Sr2ZnTeSe2 (Cm, no. 8) by ML-r2SCAN+rVV10 -> mh 0.7 mₑ
C12H16Br2La2Na2O7S2 (C2) by ML-r2SCAN+rVV10 -> mh 7 mₑ
C2H3Cl3KAs (Pnma, no. 62) by ML-r2SCAN+rVV10 -> mh 6 mₑ
barium bismuth arsenide Ba6Bi3As (P21/c, no. 14) by ML-r2SCAN+rVV10 -> mh 2.8 mₑ
Y2Sn2O5Se2 (P-1, no. 2) by ML-r2SCAN+rVV10, averaged at 300 K -> average effective mass of holes 0.9 mₑ
magnesium zinc sulfide MgZn2S3 (Cc, no. 9) by ML-r2SCAN, without spin-orbit coupling, averaged at 300 K, over all directions -> average effective mass of holes 1.1 mₑ
thallium uranium sulfide Tl5US5 (R-3m, no. 166) by ML-r2SCAN+rVV10 -> mh 1.6 mₑ
yttrium molybdenum oxide YMo3O6 (Ia-3, no. 206) by ML-r2SCAN+U -> mh 6 mₑ
Li2C2O4·8H2O (P-1, no. 2) by ML-r2SCAN -> mh 19 mₑ
Ta4S9Br8 (I4mm) by ML-r2SCAN+rVV10 -> mh 5 mₑ
BaPtTeO6 (P312, no. 149) by ML-r2SCAN -> mh 5 mₑ
LiCu2Cd2In3Se8 (Pmm2, no. 25) by ML-r2SCAN+rVV10 -> mh 0.9 mₑ
thorium cobalt oxide ThCoO3 (Cmcm, no. 63) by ML-r2SCAN+U -> mh 4 mₑ
radium strontium vanadium oxide RaSr2V2O8 (R-3m, no. 166) by ML-r2SCAN -> mh 3 mₑ
strontium thallium chloride SrTl2Cl4 (C2/m, no. 12) by ML-r2SCAN+rVV10 -> mh 1.7 mₑ
C10H8O2 (P-1, no. 2) by ML-r2SCAN -> mh 5 mₑ
GeS2 (R-3m, no. 166) by ML-r2SCAN+rVV10 -> mh 1.0 mₑ
cesium sodium lanthanum bromide Cs2NaLaBr6 (Fm-3m, no. 225) by ML-r2SCAN+rVV10 -> mh 2.1 mₑ
KGe3P3 (Pbam) by ML-r2SCAN+rVV10 -> mh 0.9 mₑ
YIn3S6 (R3) by ML-r2SCAN -> mh 1.4 mₑ
ordered Ba2.4Sr1.6P2O (I-43m, no. 217) by ML-HSE06 with spin-orbit coupling where it matters, averaged at 300 K, over all directions -> direction-averaged hole mass from HSE06 0.8 mₑ
Ba3Zr2O7 (P1) by ML-r2SCAN -> mh 5 mₑ
Ca26MgF54 (Fm-3m) by ML-r2SCAN -> mh 10 mₑ
zinc copper mercury fluoride Zn3CuHg4F24 (P-1, no. 2) by ML-r2SCAN -> mh 10 mₑ
As20H40PdN6O6 (P-1, no. 2) by ML-r2SCAN+rVV10 -> mh 7 mₑ
Cs3TaO4 (Pnma) by ML-r2SCAN+rVV10 -> mh 11 mₑ
silver indium selenide AgInSe2 (Pnma, no. 62) by ML-r2SCAN+rVV10 -> mh 0.7 mₑ
lanthanum indium selenide LaInSe2 (Fd-3m, no. 227) by ML-r2SCAN+rVV10 -> mh 0.4 mₑ
ordered Ba0.5Ca0.5Rh2O4 (Pmc21, no. 26) by ML-r2SCAN -> mh 6 mₑ
C12H15Cl2VN4O (P-1, no. 2) by ML-r2SCAN+rVV10 -> mh 15 mₑ
potassium lutetium zirconium sulfide K2Lu2ZrS6 (C2/m, no. 12) by ML-r2SCAN+rVV10 -> mh 0.8 mₑ
sodium gold telluride Na3AuTe2 (R-3c, no. 167) by ML-r2SCAN+rVV10 -> mh 1.0 mₑ